Machine-learning estimates, not calculations

With estimated HSE06, we obtain for Au on C's site next to Pd on C's site in 4H-SiC (remark: shallow levels aren't counted) a transition level above valence band (-2/-3) of 2.95 eV.
Calculations on the Cu_Hf-La_Hf pair in polar orthorhombic HfO2 with ML-estimated HSE06 (remark: shallow levels aren't counted) yield a transition level above valence band (0/-1) of 1 eV.